the interface of In0.3125Ga0.6875Sb with Al0.3125Ga0.6875Sb on a (001) InP substrate was studied in ML-HSE06 + SOC (remark: this method failed a lab check), where its band offset CBM(Al0.3125Ga0.6875Sb) − CBM(In0.3125Ga0.6875Sb) equals 0.23 eV.
Al0.5625Ga0.4375Sb/In0.6875Al0.3125As on GaSb(001) was studied in ML-HSE06 + SOC (remark: this method failed a lab check), where its band offset CBM(In0.6875Al0.3125As) − CBM(Al0.5625Ga0.4375Sb) equals -0.96 eV.
the interface of Si0.875Ge0.125 with Si0.5625Ge0.4375 on a (110) Si0.46875Ge0.53125 substrate was studied in ML-HSE06 + SOC (remark: this method failed a lab check), where its band offset CBM(Si0.5625Ge0.4375) − CBM(Si0.875Ge0.125) equals 0.20 eV.
the interface of Hg0.375Mg0.625S with GaAs on a (110) Ge substrate was studied in ML-HSE06 + SOC (remark: this method failed a lab check), where its band offset CBM(GaAs) − CBM(Hg0.375Mg0.625S) equals 0.41 eV.